crystal; symmetry; theory; remark; ω_max(Γ) [cm^-1]
sodium aluminum selenide NaAlSe2; Cmc21; ML-r2SCAN; without LO-TO splitting; 421
NbON; Fmmm; ML-r²SCAN+rVV10; without LO-TO splitting; 858
Pb(Si3)Br; P21/m; ML-r2SCAN; without LO-TO splitting; 493
Cd4Se3Te; Pmn21; ML-r²SCAN+rVV10; without LO-TO splitting; 194
KGd(CO3)2; C2/c; ML-r2SCAN; without LO-TO splitting; 1558
intermetallic Tl2In3; Cmc21; ML-r²SCAN+rVV10; without LO-TO splitting; 133
niobium indium nitride Nb5In2N4; Cmce; ML-r2SCAN; without LO-TO splitting; 662
Y2Hf2O5Se2; I4/mmm; ML-r2SCAN; without LO-TO splitting; 873
TiNF; R3c; ML-PBEsol+U; without LO-TO splitting; 791
strontium platinum zirconium oxide Sr2PtZrO6; C2/m; ML-r2SCAN; without LO-TO splitting; 802
chromium nitride CrN2; P63/mmc; ML-r2SCAN; without LO-TO splitting; 1176
thallium strontium bromide TlSrBr3; P21/m; ML-HSEsol; without LO-TO splitting; 164
BaY3(BRu3)4; R32; ML-r2SCAN; without LO-TO splitting; 604
actinium nickel oxide Ac2NiO4; I4/mmm; ML-r²SCAN+U+rVV10; without LO-TO splitting; 624
rubidium strontium vanadium telluride Rb2SrV4Te12; R3; ML-r2SCAN; without LO-TO splitting; 286
hafnium titanium oxide HfTi2O6; Pbcn; ML-r²SCAN+rVV10; without LO-TO splitting; 838
As2Te2Se; R-3m; ML-r²SCAN+rVV10; without LO-TO splitting; 217
CdBO2(OH); P21/c; ML-HSE06; without LO-TO splitting; 3278
barium palladium selenide Ba6PdSe5; C2/m; ML-r²SCAN+rVV10; without LO-TO splitting; 139
Zn3NiSn4P16O48; P1; ML-PBE0; without LO-TO splitting; 1376
zinc manganese iron sulfide Zn3MnFe8S16; P-421c; ML-r2SCAN; without LO-TO splitting; 377
Cu2HgGeSe3S; Cm; ML-r2SCAN; without LO-TO splitting; 334
LaCu3O2(SeO3)2Cl; Pmmn; ML-r2SCAN; without LO-TO splitting; 819
CrSb2F; I4/mmm; ML-r2SCAN; without LO-TO splitting; 281
Ba9Si3Se2O7; Pnma; ML-r2SCAN; without LO-TO splitting; 712
calcium gallium antimonide Ca11GaSb9; Iba2; ML-r²SCAN+rVV10; without LO-TO splitting; 247
lanthanum yttrium oxide LaYO3; P42mc; ML-r2SCAN; without LO-TO splitting; 593
barium bismuth tin nitride BaBi2SnN4; I-42m; ML-r2SCAN; without LO-TO splitting; 666
Na3Sr3Sb2As; P-62m; ML-r²SCAN+rVV10; without LO-TO splitting; 207
magnesium indium molybdenum sulfide MgIn2Mo3S7; P61; ML-r2SCAN; without LO-TO splitting; 430
LiBF4·H2O; Pnna; ML-r2SCAN; without LO-TO splitting; 3729
BaVOF5; Pbcm; ML-r2SCAN; without LO-TO splitting; 1097